Estimates for ideal, clean interfaces

ML-estimated r2SCAN+rVV10 predicts that ThRh3(110) on top of PdCu3(110) has a work of separation of 3.52 J/m².

ML-estimated r2SCAN+rVV10 predicts that P63/mmc LiO(0001) on I-42d CuInS2(101) has a work of separation of 0.47 J/m².

ML-estimated r2SCAN+rVV10 gives Pmmn Cu3Al(001) on Cmcm Ca3VN3(001) (remark: this method failed a lab check: work of separation) a work of separation of 1.98 J/m².

ML-estimated r2SCAN+rVV10 predicts that TiB2(10-11) on top of ScB12(110) has a work of separation of 4.01 J/m².

ML-estimated r2SCAN+rVV10 gives HfB2(0001) on top of ZnTe(111)B (remark: this method failed a lab check: work of separation) a work of separation of 2.42 J/m².

ML-estimated r2SCAN+rVV10 gives the TiN(110)–AgMg(110) interface (remark: this method has passed no lab check, and failed one on pairs that react) a work of separation of 2.18 J/m².

ML-estimated r2SCAN+rVV10 predicts that TaAs(103) on top of NdHg(110) has a work of separation of 1.94 J/m².

ML-estimated r2SCAN+rVV10 predicts that Fm-3m Mg2Ge(111) on F-43m GaAs(110) has a work of separation of 0.67 J/m².

ML-estimated r2SCAN+rVV10 gives Li(110) on top of ZrTe(10-10) a work of separation of 1.37 J/m².

ML-estimated r2SCAN+rVV10 gives Fm-3m Cu(111) on Fm-3m Xe(110) (remark: this method failed a lab check: work of separation) a work of separation of 0.24 J/m².

ML-estimated r2SCAN+rVV10 predicts that C2/m Hf2Te(001) on I4/mmm BaO2(001) (remark: this method failed a lab check: work of separation) has a work of separation of 2.4 J/m².

ML-estimated r2SCAN+rVV10 gives VRh3(100) on top of ZnGeP2(100) (remark: this method failed a lab check: work of separation) a work of separation of 3.18 J/m².

ML-estimated r2SCAN+rVV10 predicts that P6/mmm MgB2(10-11) on R-3m Sb(0001) has a work of separation of 0.85 J/m².

ML-estimated r2SCAN+rVV10 predicts that YB2(10-11) on top of RhSi(110) has a work of separation of 2.98 J/m².

ML-estimated r2SCAN+rVV10 predicts that Ir4Si5(100) on top of LaZn5(10-10) has a work of separation of 2.47 J/m².

ML-estimated r2SCAN+rVV10 gives HfIr3(100) on top of Zr3Te(110) a work of separation of 6.1 J/m².

ML-estimated r2SCAN+rVV10 gives Cr(110) on Ru-ended RuSi(111) (caesium chloride structure) (remark: this method has passed no lab check, and failed one on pairs that react) a work of separation of 4.03 J/m².

ML-estimated r2SCAN+rVV10 predicts that HfSi2(021) on top of Ag2BaSnSe4(010) (remark: this method failed a lab check: work of separation) has a work of separation of 1.11 J/m².

ML-estimated r2SCAN+rVV10 predicts that Fe3Al(111) on top of Sb2Te2Se(0001) (remark: this method failed a lab check: work of separation) has a work of separation of 1.6 J/m².

ML-estimated r2SCAN+rVV10 predicts that ZnGa2Se4(100) on top of Bi2OS2(001) has a work of separation of 0.22 J/m².

ML-estimated r2SCAN+rVV10 gives Pm-3m TbHg(111) on P4/mbm Nb3B2(100) a work of separation of 3.36 J/m².

ML-estimated r2SCAN+rVV10 predicts that P63/mmc Pt2B(0001) on R-3m NaYS2(0001) (remark: this method failed a lab check: work of separation) has a work of separation of 0.62 J/m².

ML-estimated r2SCAN+rVV10 gives the MoN(0001)–Ca(001) interface (remark: this method has passed no lab check, and failed one on pairs that react) a work of separation of 3.02 J/m².

ML-estimated r2SCAN+rVV10 predicts that Pnma Nb2C(100) on R-3m NaLuS2(0001) (remark: this method failed a lab check: work of separation) has a work of separation of 1.27 J/m².